Surrogate-model predictions

* AlN [P63mc], Cl on N moving with a neighbouring V_N with charge +3, wurtzite: ML-predicted HSE06 migration barrier 4.72 eV
* monoclinic HfO2 [P21/c], Nb at a Hf site paired with a C_i interstitial: ML-HSE06 binding energy when E_F lies at the conduction band's bottom -0.09 eV